Machine-learning estimates, not calculations

wurtzite ZnO, nearest-neighbor pair of interstitial iron and substitutional gallium on the zinc sublattice by ML-estimated HSE06 -> binding energy (positive if they attract) (between neutral defects) -0.08 eV
diamond cubic Si (Fd-3m), Bi on Si's site next to interstitial vanadium (V, which isn't a vacancy) by estimated HSE06 hybrid DFT -> binding energy (positive if they attract) (Bi_Si(0) + vanadium_i(0) → Bi_Si–vanadium_i(0)) 0.55 eV
A-type La2O3, Be_La-Zr_La pair by estimated HSE06 -> binding energy of the neutral pair 4.16 eV
baddeleyite-type HfO2, Ni_i defect and a single Ba atom replacing Hf side by side by ML-HSE06 -> binding energy in the neutral charge state 3.92 eV
beta-Si3N4 (P63/m), complex of C at a Si site and substitutional In on the Si sublattice by ML-estimated HSE06 -> binding energy of the -3 complex -0.3 eV
zinc-blende ZnS, complex of Ti on the Zn sublattice and As at a site normally held by S at nearest-neighbour separation by ML-estimated HSE06 -> neutral binding energy 2.1 eV
wurtzite AlN (P63mc), single Ge atom replacing Al immediately neighbouring Sn on the Al sublattice by estimated HSE06 -> binding energy (positive if they attract) (between neutral defects) 1.58 eV
tetragonal SrTiO3 (I4/mcm), Fe on Ti's site next to La on Ti's site by ML-HSE06 -> binding energy of the complex formed via Fe_Ti(-2) + La_Ti(-1) → Fe_Ti–La_Ti(-3) -0.09 eV